Surrogate-model predictions

| Formula | Method | Remark | Result |
|---|---|---|---|
| cubic ScAl$_{3}$(111) with a cubic Ni$_{3}$Ge(111) overlayer | ML-predicted r²SCAN+rVV10 | - | separation work 3.35 J m-2 |
| cubic ZnGa$_{2}$O$_{4}$(100) with a triclinic Nb$_{2}$Se$_{9}$(001) overlayer | ML-predicted r²SCAN+rVV10 | - | separation work 0.71 J m-2 |
| film of Pd(001) on ZrO$_{2}$(210) (polar orthorhombic hafnia type) | ML-predicted r²SCAN+rVV10 | this method failed a lab check: a work of adhesion's change between two substrates | ideal work of separation (W$_{sep}$) 1.41 J m-2 |
| P63/mmc La(0001) on P63/mmc LiO(0001) | ML-predicted r²SCAN+rVV10 | this method failed a lab check: work of separation | separation work 9.1 J m-2 |
| tetragonal Mo$_{5}$Si$_{3}$(100) with a hexagonal Zn(0001) overlayer | ML-predicted r²SCAN+rVV10 | - | separation work 3.23 J m-2 |
| hexagonal Ti$_{2}$InN(0001) with a hexagonal Hf$_{5}$Si$_{3}$(10-10) overlayer | ML-predicted r²SCAN+rVV10 | - | separation work 4.45 J m-2 |
| orthorhombic K$_{2}$PtS$_{2}$(011) with a fcc Th(110) overlayer | ML-predicted r²SCAN+rVV10 | this method failed a lab check: work of separation | separation work 0.83 J m-2 |
| film of Au(111) on M′-fergusonite-type YTaO$_{4}$(−111) | ML-predicted r²SCAN+rVV10 | this method failed a lab check: a work of adhesion's change between two substrates | ideal work of separation (W$_{sep}$) 0.58 J m-2 |
| P42/mnm CrO2(110) on Fm-3m TiC(100) | ML-predicted r²SCAN+rVV10 | - | separation work 3.02 J m-2 |
| R-3m Sb(0001) on P63/mmc K3P(10-10) | ML-predicted r²SCAN+rVV10 | this method failed a lab check: work of separation | separation work 0.36 J m-2 |
| cubic GeTe(110) with an orthorhombic SrSn(001) overlayer | ML-predicted r²SCAN+rVV10 | this method failed a lab check: work of separation | separation work 0.95 J m-2 |
| P42/mnm SnO2(100) on P2/c ZnWO4(010) | ML-predicted r²SCAN+rVV10 | - | separation work 0.66 J m-2 |
| orthorhombic SrSn(111) with a cementite-type Cr$_{3}$C(011) overlayer | ML-predicted r²SCAN+rVV10 | - | separation work 2.39 J m-2 |
| hexagonal TaB$_{2}$(10-11) with a cubic MgPd(111) overlayer | ML-predicted r²SCAN+rVV10 | - | separation work 2.58 J m-2 |
| film of Cu(001) on orthorhombic perovskite-type LaScO$_{3}$(100) | ML-predicted r²SCAN+rVV10 | this method failed a lab check: a work of adhesion's change between two substrates | ideal work of separation (W$_{sep}$) 1.23 J m-2 |
| rhombohedral InF$_{3}$(10-14) with a tetragonal Zr$_{3}$GeO$_{8}$(001) overlayer | ML-predicted r²SCAN+rVV10 | - | separation work 1.77 J m-2 |